# Surrogate-model predictions (not simulated directly)

CdCu2O8P2 in #1 by ML-r2SCAN → vibrational free energy (1000 K) -185 meV/atom
CaHCl in P4/nmm by ML-r2SCAN+rVV10 → vibrational free energy (1000 K) -217 meV/atom
Hg3P4Zn2 in #12 by ML-r2SCAN → vibrational free energy (1000 K) -459 meV/atom
CsO8SbV2 in #147 by ML-r2SCAN → vibrational free energy (1000 K) -245 meV/atom
Au6La4Mn10Zn in #160 by ML-r2SCAN → vibrational free energy (1000 K) -486 meV/atom
Cs2F12OZr3 in #166 by ML-r2SCAN → vibrational free energy (1000 K) -293 meV/atom
Ag8Cd14Er7Na3S30 in #121 by ML-r2SCAN → vibrational free energy (1000 K) -431 meV/atom
C4LuSc4 in #87 by ML-r2SCAN → vibrational free energy (1000 K) -227 meV/atom
CrGaMn2O8Se in #14 by ML-r2SCAN+U → vibrational free energy (1000 K) -197 meV/atom
Nb15O32Sn2 in #148 by ML-r2SCAN → vibrational free energy (1000 K) -220 meV/atom
O8Sr3V2 in #64 by ML-r2SCAN → vibrational free energy (1000 K) -253 meV/atom
ordered GeS0.5Se0.5 in #26 by ML-r2SCAN+rVV10 → vibrational free energy (1000 K) -423 meV/atom
Ca2GaN3Sn in #11 by ML-r2SCAN → vibrational free energy (1000 K) -256 meV/atom
GeHfS in #129 by ML-r2SCAN → vibrational free energy (1000 K) -350 meV/atom
O7Ta2Ti in #205 by ML-r2SCAN → vibrational free energy (1000 K) -233 meV/atom
Sr16PtSn7O32 in P2/m by ML-r2SCAN → vibrational free energy (1000 K) -275 meV/atom
Nb15O32Sr2 in #148 by ML-r2SCAN → vibrational free energy (1000 K) -221 meV/atom
FeLa3O7Si in #173 by ML-r2SCAN → vibrational free energy (1000 K) -255 meV/atom
BiPd6Sb2 in #189 by ML-r2SCAN → vibrational free energy (1000 K) -522 meV/atom
O6PtSr2Zr in #14 by ML-r2SCAN → vibrational free energy (1000 K) -253 meV/atom
O4Rb2W in #70 by ML-r2SCAN → vibrational free energy (1000 K) -367 meV/atom
B5O10ScSr in #72 by ML-r2SCAN → vibrational free energy (1000 K) -93 meV/atom
PbFeF6 in R-3 by ML-r2SCAN+U → vibrational free energy (1000 K) -337 meV/atom
Ga2H17K2Rb2Re in #148 by ML-r2SCAN → vibrational free energy (1000 K) -90 meV/atom
As2Ba2Mn in #36 by ML-r2SCAN → vibrational free energy (1000 K) -489 meV/atom
B2N15O32 in #148 by ML-r2SCAN → vibrational free energy (1000 K) -153 meV/atom
Al2As3GaTe3 in #12 by ML-r2SCAN+rVV10 → vibrational free energy (1000 K) -423 meV/atom
La3Mg2O14Sb3 in #166 by ML-r2SCAN → vibrational free energy (1000 K) -217 meV/atom
F2Mn in #166 by ML-r2SCAN+U+rVV10 → vibrational free energy (1000 K) -302 meV/atom
ordered Ba0.5Sr0.5Al4S7 in #7 by ML-r2SCAN+rVV10 → vibrational free energy (1000 K) -302 meV/atom
Ni7Ga3 in C2/m by ML-r2SCAN → vibrational free energy (1000 K) -346 meV/atom
K3(SeO4)F in I4/mcm by ML-r2SCAN → vibrational free energy (1000 K) -331 meV/atom